According to ML-r2SCAN+rVV10, Cs2K3Cl15 (space group Pc, No. 7) (at 300 kelvin) has a phonon thermal conductivity of the isotopically pure crystal of 0.33 W m-1 K-1.

At the ML-PBEsol level, the (01-12) surface of NaHf2N3 (space group P-3m1) shows an IP of 4.16 eV.

At the ML-r2SCAN with HSE06's shift level, amorphous Ta74Nb26 oxide (remark: a learned potential made the glass; this method failed a lab check) shows an estimated Tauc band gap of 4.40 eV.

At the ML-r²SCAN level, Sr in Ir at 800 K shows a free energy of grain boundary segregation of -2.26 eV.

According to ML-r²SCAN, Al with Zr in solid solution (700 K) has a free energy of grain boundary segregation of -0.43 eV.

At the ML-r2SCAN+rVV10 level, La7AcO8Te2Se2 (space group Amm2, No. 38) shows a m_h of 0.83 m₀.

At the ML-r2SCAN+rVV10 level, Ba8Ge3Bi3 (01-15) (space group R3, No. 146) shows a surface energy γ of 0.57 J/m².

At the ML-r2SCAN+rVV10 level, a neutral Te vacancy in K2ZnSiTe4 (space group P6322) (Te-rich) shows a defect formation enthalpy ΔH_f of 1.79 eV.

According to ML-r2SCAN+U, a neutral missing oxygen atom in ScNi7O12 (space group Im-3, No. 204) (O-rich) has a defect formation enthalpy ΔH_f of 1.76 eV.

At the ML-DD-RSH-CAM level, a tellurium-for-antimony substitution in CuSbS3 (space group R-3, No. 148) (remark: further charges may be stable) shows a (0/+) level relative to the valence band maximum of 0.89 eV.

At the ML-HSE06 with spin-orbit coupling where it matters, over all directions level, NaYHg2Te4 (space group P-3m1, No. 164) shows an electron band mass of 0.178 m₀.

According to ML-r2SCAN+rVV10, Rh(111) on SiC(11−20) (4H structure) (remark: this method failed a lab check) has an interfacial work of separation of 3.68 J/m².

At the ML model of the study of a defect (r2SCAN, against HSE06's band edges) level, Pd on Ni's site in Li2NiSnBS5 (space group C2221) (remark: further charges may be stable) shows a ΔH_f of the defect at E_F = E_VBM + E_g/2 in its most favorable growth limit of 0.77 eV.

At the ML-r²SCAN level, Ni27AlGe26 (space group Pm-3m, No. 221) shows an estimated band-gap energy of 0.00 eV.

According to ML-DD-RSH-CAM, a cobalt-for-magnesium substitution in tetragonal Ba2MgSi2O7 (remark: further charges may be stable) has a (-/0) level relative to the valence band maximum of 7.41 eV.

At the ML-r²SCAN level, MnNi2 (space group C2/c) shows a ħω_p of 4.24 eV.